Neural-network predictions

ML-r2SCAN meta-GGA run on CuCoNiIn [#216] finished: P(EF) = -9 %
ML-r2SCAN meta-GGA run on Sc3Ti12Ag6SnS32 [#166] finished: reflectance (λ = 633 nm) = 35.0 %
ML-r2SCAN meta-GGA run on Pt6NAl [#123] finished: second-order elastic constant C12 = 223 GPa
ML-r2SCAN meta-GGA run on Th2Zn6Sn3 [P-62m] finished: T_vis of a 10 nm film = 10.9 %
ML-r2SCAN meta-GGA run on Sc5PtAl2 [I4/mcm] finished: reflectance (λ = 550 nm) = 50.4 %
ML-r2SCAN+rVV10 shifted to the HSE06 gap run on C20H16N2O8 [P-1] finished: birefringence at 589 nm = 0.59
ML-HSE06 hybrid DFT run on LaAgSnTe3 [#11] finished: n = 3.45
ML-r2SCAN meta-GGA run on BaLa3Au4 [#6] finished: interband contribution to ε2 at 0.75 eV = 50.5
ML-r2SCAN meta-GGA run on Hf2Ni2Ru2ZnAl [#115] finished: interband contribution to ε2 at 2 eV = 15.9
ML-DFT (PBEsol) run on AcHf6Al3W2N8 [#215] finished: magnetic moment per atom = 0.000 Bohr magnetons per atom
ML-r2SCAN+U run on CaSbTaO6 [#163] finished: valence-band hole effective mass within the ab plane = 7.6 m_e
ML-r2SCAN meta-GGA run on La2MnSn8 [#123] finished: bulk modulus −V(∂P/∂V) = 54 GPa